Task: estimate the ML-r2SCAN+rVV10 with HSE06 band edges result for orthorhombic PbO(100) contacted by orthorhombic SrNbO3(010) (remark: this method failed a lab check).
Answer: electron Schottky barrier -0.15 eV

Q: What does ML-r2SCAN+rVV10 with HSE06 band edges give for trigonal SiO2(10-10) contacted by cubic YP(100) (remark: this method failed a lab check)?
A: The electron Schottky barrier is 3.62 eV.

Task: estimate the ML-r2SCAN+rVV10 with HSE06 band edges result for Pnma Ni3B(010) on R-3m CdCl2(0001) (remark: this method failed a lab check).
Answer: electron Schottky barrier 0.37 eV

Q: What does ML-r2SCAN+rVV10 with HSE06 band edges give for monoclinic Li3TaO4(001) contacted by hexagonal Ti3Al(20-21) (remark: this method failed a lab check)?
A: The electron Schottky barrier is 1.44 eV.

Task: estimate the ML-r2SCAN+rVV10 with HSE06 band edges result for hexagonal YInO3(11-20) contacted by cubic LaTe(100) (remark: this method failed a lab check).
Answer: electron Schottky barrier -0.07 eV

Q: What does ML-r2SCAN+rVV10 with HSE06 band edges give for rhombohedral BaSiF6(10-10) contacted by cubic YB12(100) (remark: this method failed a lab check)?
A: The electron Schottky barrier is 3.61 eV.

Task: estimate the ML-r2SCAN+rVV10 with HSE06 band edges result for cubic InSb(100) contacted by tetragonal ZrSiS(001) (remark: this method failed a lab check).
Answer: electron Schottky barrier 0.22 eV

Q: What does ML-r2SCAN+rVV10 with HSE06 band edges give for Immm Ti3B4(001) on R-3m GeSb2Te4(0001) (remark: this method failed a lab check)?
A: The electron Schottky barrier is -0.12 eV.

Q: What does ML-r2SCAN+rVV10 with HSE06 band edges give for cubic Y2Ti2O7(100) contacted by cubic TiN(100) (remark: this method failed a lab check)?
A: The electron Schottky barrier is 0.54 eV.

Task: estimate the ML-r2SCAN+rVV10 with HSE06 band edges result for orthorhombic Si2N2O(110) contacted by cubic HfN(100) (remark: this method failed a lab check).
Answer: electron Schottky barrier 3.19 eV

Q: What does ML-r2SCAN+rVV10 with HSE06 band edges give for tetragonal KInTe2(100) contacted by hexagonal V2AlC(0001) (remark: this method failed a lab check)?
A: The electron Schottky barrier is 0.23 eV.

Q: What does ML-r2SCAN+rVV10 with HSE06 band edges give for trigonal MgI2(0001) contacted by tetragonal TiAl(101) (remark: this method failed a lab check)?
A: The electron Schottky barrier is 0.99 eV.

Task: estimate the ML-r2SCAN+rVV10 with HSE06 band edges result for orthorhombic MgTi2O5(001) contacted by rhombohedral Bi4Se3(0001) (remark: this method failed a lab check).
Answer: electron Schottky barrier 1.93 eV

Q: What does ML-r2SCAN+rVV10 with HSE06 band edges give for SiC(100) [F-43m] contacted by hexagonal YCu5(10-10), lattice match 4 (remark: this method failed a lab check)?
A: The electron Schottky barrier is 0.54 eV.

Task: estimate the ML-r2SCAN+rVV10 with HSE06 band edges result for tetragonal RbN3(001) contacted by cubic ZrMo2(110) (remark: this method failed a lab check).
Answer: electron Schottky barrier 2.49 eV

Q: What does ML-r2SCAN+rVV10 with HSE06 band edges give for cubic CdSe(110) contacted by cubic BaMoO3(111) (remark: this method failed a lab check)?
A: The electron Schottky barrier is -0.30 eV.